Predictions of a model fitted to DFT for real and hypothetical materials

[ML-DFT (r2SCAN)] Zr₂Ir₂In (No. 136), (110) facet: r²SCAN ΔE_ads(F) = -2.12 eV
[an ML model of the study of adsorption in HSE06 (starting from r²SCAN's structures)] HoCu₄Sb₂ (No. 136), (221) facet: ΔE_ads(CO) at the HSE06 level = -1.02 eV
[ML-RPBE] Sc2S3 (Fddd), (100) surface: RPBE adsorption energy of O = 1.23 eV
[an ML model of the study of adsorption in HSE06 (starting from r²SCAN's structures)] ScPt₃Si₄ (No. 6), (011) facet: HSE06-calculated sulfur adsorption energy ΔE_S = -1.59 eV